Neural-network predictions for materials that may not exist:

We ran ML-r2SCAN on cubic CHo₃Nb₃(331) (space group Fd-3m, cubic) and found that its surface formation energy is 1.55 J m-2. When Mo₃Ga/InGaP₂(110) is calculated with ML-r²SCAN with HSE06 band edges (remark: this method failed a lab check), the E_c − E_F at the interface is 0.76 eV.